Ag2HfF6 [No. 189], point defect O_F, in the growth environment that most promotes this defect / ML-r²SCAN with HSE06 band edges (remark: further charges may be stable) / formation energy (EF = Eg/2): 1.39 eV
sulvanite-type copper tantalum telluride, point defect Ta_i, in the growth environment that most promotes this defect / ML-r²SCAN+rVV10 with HSE06 band edges (remark: further charges may be stable) / formation energy (EF = Eg/2): 2.54 eV
YNbF6 [No. 132], point defect V_F, in the growth environment that most promotes this defect / ML-r²SCAN with HSE06 band edges (remark: further charges may be stable) / formation energy (EF = Eg/2): 1.75 eV
Zn2V2O7 [C2/c], Si on V's site, in the growth that favours it most / ML-r²SCAN with HSE06 band edges (remark: further charges may be stable) / formation energy (EF = Eg/2): 0.97 eV
Sr2GeS4 [No. 40], point defect V_Sr, in the growth environment that most promotes this defect / ML-r²SCAN+rVV10 with HSE06 band edges (remark: further charges may be stable) / formation energy (EF = Eg/2): 0.75 eV
InAsS [No. 55], point defect H_i / an ML model of the study of a defect (r²SCAN+rVV10, against HSE06's band edges) (remark: further charges may be stable) / mid-gap defect formation energy in the most favourable chemical-potential limit: 1.25 eV
In2AlSb3 [No. 119], point defect Se_Al, in the growth environment that most promotes this defect / ML-r²SCAN+rVV10 with HSE06 band edges (remark: further charges may be stable) / formation energy (EF = Eg/2): 2.22 eV
TiSnO4 [No. 65], point defect H_i, in the growth environment that most promotes this defect / ML-r²SCAN with HSE06 band edges (remark: further charges may be stable) / formation energy (EF = Eg/2): -0.34 eV
tellurium trioxide (TeO3) [No. 14], point defect V_O, in the growth environment that most promotes this defect / ML-r²SCAN with HSE06 band edges (remark: further charges may be stable) / formation energy (EF = Eg/2): 0.76 eV
GaAsH3 [No. 148], point defect V_H, in the growth environment that most promotes this defect / ML-r²SCAN+rVV10 with HSE06 band edges (remark: further charges may be stable) / formation energy (EF = Eg/2): 0.96 eV
RbTa4Br11 [No. 51], point defect V_Br, in the growth environment that most promotes this defect / ML-r²SCAN+rVV10 with HSE06 band edges (remark: further charges may be stable) / formation energy (EF = Eg/2): 1.34 eV
Y3Zr4O12F [No. 146], point defect Cu_i / an ML model of the study of a defect (r²SCAN, against HSE06's band edges) (remark: further charges may be stable) / mid-gap defect formation energy in the most favourable chemical-potential limit: 2.61 eV
tungsten diselenide (WSe2) [No. 194], point defect H_i, in the growth environment that most promotes this defect / ML-r²SCAN+rVV10 with HSE06 band edges (remark: further charges may be stable) / formation energy (EF = Eg/2): 1.71 eV
Ag2Ga2Se3O [No. 5], point defect Ge_Ga / an ML model of the study of a defect (r²SCAN+rVV10, against HSE06's band edges) (remark: further charges may be stable) / mid-gap defect formation energy in the most favourable chemical-potential limit: 0.64 eV
Ga8SbAs7 [No. 216], point defect O_Sb, in the growth environment that most promotes this defect / ML-r²SCAN with HSE06 band edges (remark: further charges may be stable) / formation energy (EF = Eg/2): 1.85 eV
Cd3ZnTe4 [No. 215], point defect H_i, in the growth environment that most promotes this defect / ML-r²SCAN+rVV10 with HSE06 band edges (remark: further charges may be stable) / formation energy (EF = Eg/2): 1.99 eV
MgZnTe2 [No. 115], point defect As_Te / an ML model of the study of a defect (r²SCAN+rVV10, against HSE06's band edges) (remark: further charges may be stable) / mid-gap defect formation energy in the most favourable chemical-potential limit: 0.45 eV
YCdInS4 [No. 74], point defect V_In, in the growth environment that most promotes this defect / ML-r²SCAN with HSE06 band edges (remark: further charges may be stable) / formation energy (EF = Eg/2): 2.82 eV
SrPb4Se5 [No. 71], point defect N_Se, in the growth environment that most promotes this defect / ML-r²SCAN+rVV10 with HSE06 band edges (remark: further charges may be stable) / formation energy (EF = Eg/2): 2.63 eV
Na2PtSe2 [No. 36], point defect Ca_Na, in the growth environment that most promotes this defect / ML-r²SCAN with HSE06 band edges (remark: further charges may be stable) / formation energy (EF = Eg/2): 0.80 eV
barium sulfide (BaS) [No. 4], point defect N_S, in the growth environment that most promotes this defect / ML-r²SCAN+rVV10 with HSE06 band edges (remark: further charges may be stable) / formation energy (EF = Eg/2): 1.77 eV
indium oxide (In2O3) [No. 167], point defect Cd_In, in the growth environment that most promotes this defect / ML-r²SCAN with HSE06 band edges (remark: further charges may be stable) / formation energy (EF = Eg/2): 1.86 eV
distrontium silicide (Sr2Si) [No. 62], point defect La_Sr, in the growth environment that most promotes this defect / ML-r²SCAN with HSE06 band edges (remark: further charges may be stable) / formation energy (EF = Eg/2): -0.12 eV
calcium magnesium carbonate (CaMg(CO3)2) [No. 148], point defect Zn_Mg, in the growth environment that most promotes this defect / ML-r²SCAN with HSE06 band edges (remark: further charges may be stable) / formation energy (EF = Eg/2): 0.16 eV
zinc monoantimonide (ZnSb) [No. 61], point defect Tb_Sb, in the growth environment that most promotes this defect / ML-r²SCAN with HSE06 band edges (remark: further charges may be stable) / formation energy (EF = Eg/2): 2.21 eV
Ga2AsP [No. 160], point defect Si_Ga, in the growth environment that most promotes this defect / ML-r²SCAN with HSE06 band edges (remark: further charges may be stable) / formation energy (EF = Eg/2): 0.40 eV
magnesium telluride (MgTe) [No. 194], point defect I_Te / an ML model of the study of a defect (r²SCAN+rVV10, against HSE06's band edges) (remark: further charges may be stable) / mid-gap defect formation energy in the most favourable chemical-potential limit: -0.40 eV
K2AuP [No. 63], point defect C_P, in the growth environment that most promotes this defect / ML-r²SCAN+rVV10 with HSE06 band edges (remark: further charges may be stable) / formation energy (EF = Eg/2): 3.43 eV
SnGeSiS6 [No. 2], point defect V_S, in the growth environment that most promotes this defect / ML-r²SCAN+rVV10 with HSE06 band edges (remark: further charges may be stable) / formation energy (EF = Eg/2): 0.89 eV
N2GeSi [No. 122], point defect K_i / an ML model of the study of a defect (r²SCAN, against HSE06's band edges) (remark: further charges may be stable) / mid-gap defect formation energy in the most favourable chemical-potential limit: 7.92 eV
LaCuSe2 [P21/c], Fe on Cu's site, in the growth that favours it most / ML-r²SCAN with HSE06 band edges (remark: further charges may be stable) / formation energy (EF = Eg/2): 0.79 eV
Sm2MgPdO6 [No. 14], vanadium dopant on a palladium site / an ML model of the study of a defect (r²SCAN, against HSE06's band edges) (remark: further charges may be stable) / mid-gap defect formation energy in the most favourable chemical-potential limit: 0.77 eV